Estimated by a model fitted to DFT

ML-estimated HSE06 gives B on Al's site next to Cl on O's site in α-Al2O3 [R-3c] a binding energy (energy released on pairing) for (B_{Al}-Cl_{O})⁺² from B_{Al}⁺¹ + Cl_{O}⁺¹ of 0.79 eV.

ML-estimated r2SCAN gives Te migration by the vacancy mechanism in HfO2 [P21/c] (monoclinic, on O's site, paired with a vacancy of O, charge 0) a migration barrier of 3.39 eV.

estimated HSE06 gives a pair made of boron at the carbon position and sodium at the silicon position in 4H-SiC a binding energy (energy released on pairing) for neutral pair from neutral constituents of 1.94 eV.

ML-predicted HSE06 gives a pair made of indium at the gallium position and copper in an interstitial position in wurtzite GaN (remark: shallow levels aren't counted) an ε(+2/+1) − E_v of 0.59 eV.

surrogate HSE06 gives a pair made of bromine at the oxygen position and carbon at the oxygen position in quartz (SiO₂) [P3₂21, trigonal] (remark: shallow levels aren't counted) an ε(-1/-3) − E_v of 7.67 eV.